Estimates from a network trained on simulations:

ML-r2SCAN meta-GGA run on MgCu2/β-Ga2O3(100) metal-semiconductor junction finished: interfacial energy = -2.1 J/m2
ML-r2SCAN meta-GGA run on ScCu2Ga/AlGaAs2(001) metal-semiconductor junction finished: interfacial energy = 0.1 J/m2
ML-r2SCAN meta-GGA run on Sc3RuC4/CdS(0001) metal-semiconductor junction finished: interfacial energy = -1.7 J/m2
ML-r2SCAN meta-GGA run on ZrPt3/c-BN(001) metal-semiconductor junction finished: interfacial energy = 4.1 J/m2
ML-r2SCAN meta-GGA run on ScB2/H-terminated diamond(001) metal-semiconductor junction finished: interfacial energy = 2.6 J/m2
ML-r2SCAN meta-GGA run on ZrGe on BeTe(001) finished: interfacial energy = 0.7 J/m2
ML-r2SCAN meta-GGA run on CoPt on ZnO(0001) finished: interfacial energy = 1.7 J/m2
ML-r2SCAN meta-GGA run on Sc on Ga2AsSb(110) finished: interfacial energy = -2.8 J/m2
ML-r2SCAN meta-GGA run on YSb/AlGaN2(10-10) metal-semiconductor junction finished: interfacial energy = 1.0 J/m2
ML-r2SCAN meta-GGA run on Rh3Se8/CdSe(10-10) metal-semiconductor junction finished: interfacial energy = 0.7 J/m2
ML-r2SCAN meta-GGA run on ErSb/Si(111) metal-semiconductor junction finished: interfacial energy = 0.7 J/m2
ML-r2SCAN meta-GGA run on YRh2/AlP(001) metal-semiconductor junction finished: interfacial energy = 0.2 J/m2
ML-r2SCAN meta-GGA run on Hf4CuSi4/6H-SiC(0001) metal-semiconductor junction finished: interfacial energy = 1.7 J/m2
ML-r2SCAN meta-GGA run on ZrSi/InAlAs2(001) metal-semiconductor junction finished: interfacial energy = 0.6 J/m2
ML-r2SCAN meta-GGA run on C49-TiSi2 on AlN(10-10) finished: interfacial energy = 2.1 J/m2
ML-r2SCAN meta-GGA run on YH2 on Si(001), with segregated La finished: interfacial energy = 0.1 J/m2